NaClO2·3H2O (P-1) by ML-r2SCAN and r2SCAN+rVV10 -> static dielectric constant 4.4
ZrMo₂ contact to germanium (001) by ML-r2SCAN with HSE06 band edges (remark: this method failed a lab check) -> electron barrier 0.4 eV
Mo5CoRu4 (P4/mmm) by ML-r²SCAN -> shear modulus 114 GPa
a-Ti₁₂.₉Al₁₁.₄Sr₈Zr₅.₇O₆₂.₁ by ML-r2SCAN+rVV10 (remark: a learned potential made the glass) -> density 4.0 g/cm³
platinum containing dissolved iodine at 650 kelvin by ML-r²SCAN -> free energy of segregation to grain boundaries -1.0 eV
SrMnAuP (P2/m) by ML-HSE -> estimated band gap 0.0 eV
Pb15Sn16O45(TeO3) (C2) by ML-HSE -> estimated band gap 1.9 eV
amorphous La₀.₉Tm₀.₁O₀.₉₁N₀.₃₉/gallium nitride interface by ML-r2SCAN with hybrid band edges (remark: a learned potential made the glass; this method failed a lab check; 4f levels left out) -> electron barrier 0.5 eV
a-AsTeSe (atomic ratio As:Te:Se = 44:18:38) by ML-r²SCAN (remark: a learned potential made the glass) -> static dielectric constant 15
monoclinic Ba₂BiWO₆ (Cc) by ML-r2SCAN+U -> shear modulus 42 GPa
zinc sulfide/HgₓZn₁₋ₓS (x = 0.375) heterostructure, (001) orientation, at the in-plane lattice constant of In₀.₂₅Al₀.₇₅As by ML-HSE06 with spin–orbit coupling (remark: this method failed a lab check) -> hole barrier from the first layer into the second -0.1 eV
amorphous alumina with a Lu₃Zn metal gate by ML-r²SCAN (remark: a learned potential made the glass) -> unrelaxed work of separation 4.0 J/m²